Surrogate-model predictions

According to ML-predicted DFT (r2SCAN), migration of the O interstitial in 4H-SiC (charge state +2) has a migration barrier of 2.86 eV.

According to surrogate hybrid DFT (HSE06), the (F_O–B_Hf) defect complex in ferroelectric orthorhombic HfO₂ (remark: shallow levels aren't counted) has a (0/2-) charge transition level above the VBM of 5.21 eV.

At the ML-estimated DFT (r2SCAN) level, Fe migration by the interstitial mechanism in SiO2 in P3221 (α-quartz, charge 0) shows a migration barrier of 0.3 eV.

According to ML-estimated hybrid DFT (HSE06), the (Kᵢ–C_N) defect complex in wurtzite AlN (remark: shallow levels aren't counted) has a (+/0) charge transition level above the VBM of 1.24 eV.

According to ML-estimated hybrid DFT (HSE06), the (Niᵢ–Zn_Ga) defect complex in wurtzite GaN has an Eb (Fermi energy at the valence band edge, energy cost of separating the pair) of 1.17 eV.

According to estimated DFT (r2SCAN), migration of the Mo interstitial in rutile TiO₂ (charge state +4) has a migration barrier of 1.52 eV.

At the estimated hybrid DFT (HSE06) level, the (P_N–Be_Si) defect complex in sinoite (Si₂N₂O) shows an Eb (neutral defects, energy cost of separating the pair) of 3.08 eV.

According to ML-predicted DFT (r2SCAN), vacancy-mediated Cl diffusion on the As sublattice in zinc-blende AlAs (charge state -1) has a migration barrier of 2.79 eV.

At the estimated hybrid DFT (HSE06) level, the (Crᵢ–Se_As) defect complex in cubic GaAs shows an Eb ((Se_As-Crᵢ)[2+] formed from Se_As[+] + Crᵢ[+], energy cost of separating the pair) of -0.28 eV.

According to estimated hybrid DFT (HSE06), the (Te_O–Nb_Sn) defect complex in rutile SnO₂ in P4₂/mnm (remark: shallow levels aren't counted) has a (5+/3+) charge transition level above the VBM of 0.45 eV.

According to surrogate DFT (r2SCAN), migration of the As interstitial in garnet Y₃Al₅O₁₂ (charge state +5) has a migration barrier of 1.73 eV.

According to ML-estimated hybrid DFT (HSE06), the (Vac_Al–Te_O) defect complex in alpha-Al₂O₃ has an Eb (neutral defects, energy cost of separating the pair) of 6.21 eV.

At the ML-hybrid DFT (HSE06) level, Al on Zn's site next to interstitial Mn in wurtzite ZnO in P63mc shows an Eb ((Al_Zn-Mnᵢ)[+] formed from Al_Zn[+] + Mnᵢ[0], energy cost of separating the pair) of 0.03 eV.

According to ML-hybrid DFT (HSE06), migration of the Pd interstitial in diamond-cubic C (charge state +1) has a migration barrier of 2.57 eV.

At the ML-estimated hybrid DFT (HSE06) level, the (Li_Si–Li_Si) defect complex in β-Si₃N₄ shows an Eb ((Li_Si-Li_Si)[2-] formed from Li_Si[-] + Li_Si[-], energy cost of separating the pair) of 1.13 eV.

At the ML-hybrid DFT (HSE06) level, the (Vac_O–La_Hf) defect complex in hafnon (HfSiO₄) shows an Eb ((La_Hf-Vac_O)[+] formed from La_Hf[-] + Vac_O[2+], energy cost of separating the pair) of 1.32 eV.

At the surrogate hybrid DFT (HSE06) level, the (Feᵢ–P_S) defect complex in 2H-MoS₂ in P6₃/mmc (remark: shallow levels aren't counted) shows a (+/0) charge transition level above the VBM of 0.96 eV.

According to surrogate DFT (r2SCAN), B migration by the interstitial mechanism in WSe2 in P63/mmc (bulk 2H, charge +1) has a migration barrier of 1.11 eV.

According to ML-hybrid DFT (HSE06), the (Kᵢ–W_Ga) defect complex in InGaZnO₄ in P2/m (atomically ordered alloy) has an Eb ((W_Ga-Kᵢ)[+] formed from W_Ga[+] + Kᵢ[+] + e⁻, energy cost of separating the pair) of -0.29 eV.

According to ML-predicted hybrid DFT (HSE06), the (Hᵢ–Ga_O) defect complex in ZrSiO₄ in I4₁/amd has an Eb ((Ga_O-Hᵢ)[0] formed from Ga_O[-] + Hᵢ[+], energy cost of separating the pair) of 1.56 eV.

According to ML-estimated hybrid DFT (HSE06), vacancy-mediated Si diffusion on the Zn sublattice in zinc-blende ZnTe (charge state 0) has a migration barrier of 1.88 eV.

At the ML-estimated hybrid DFT (HSE06) level, the (Pᵢ–Ga_In) defect complex in zinc-blende InP in F4̄3m shows an Eb ((Ga_In-Pᵢ)[0] formed from Ga_In[0] + Pᵢ[0], energy cost of separating the pair) of 0.42 eV.

At the ML-estimated DFT (r2SCAN) level, migration of the Te interstitial in zinc-blende GaP (charge state +1) shows a migration barrier of 1.06 eV.

According to ML-hybrid DFT (HSE06), Si on Cd's site next to interstitial Co in zinc-blende CdTe in F-43m has an Eb ((Si_Cd-Coᵢ)[3+] formed from Si_Cd[2+] + Coᵢ[+], energy cost of separating the pair) of -0.57 eV.

According to ML-estimated hybrid DFT (HSE06), the (Ti_Zr–As_O) defect complex in monoclinic ZrO₂ (remark: shallow levels aren't counted) has a (+/-) charge transition level above the VBM of 2.55 eV.

According to ML-hybrid DFT (HSE06), migration of the Fe interstitial in orthorhombic YF₃ (charge state +2) has a migration barrier of 1.51 eV.

According to ML-estimated hybrid DFT (HSE06), the (Si_Zr–Ga_Hf) defect complex in HfZrO₄ in Pc (atomically ordered alloy) (remark: shallow levels aren't counted) has a (0/-) charge transition level above the VBM of 1.13 eV.

According to ML-hybrid DFT (HSE06), the (Lu_In–Ge_In) defect complex in c-In₂O₃ has an Eb ((Ge_In-Lu_In)[+] formed from Ge_In[+] + Lu_In[0], energy cost of separating the pair) of 0.05 eV.

According to estimated hybrid DFT (HSE06), Ca on Cu's site next to Ga on O's site in Cu2O in Pn-3m (remark: shallow levels aren't counted) has a (3+/2+) charge transition level below the CBM of 2.02 eV.

At the ML-predicted hybrid DFT (HSE06) level, I on O's site next to interstitial O in β-Ga2O3 in C2/m shows an Eb ((I_O-Oᵢ)[+] formed from I_O[+] + Oᵢ[0], energy cost of separating the pair) of 0.31 eV.

According to ML-predicted DFT (r2SCAN), migration of the vanadium interstitial in rhombohedral YOF (charge state +2) has a migration barrier of 1.9 eV.

At the estimated hybrid DFT (HSE06) level, the (Si_Sc–C_O) defect complex in cubic Sc₂O₃ in Ia3̄ shows an Eb ((C_O-Si_Sc)[5+] formed from C_O[4+] + Si_Sc[+], energy cost of separating the pair) of 1.23 eV.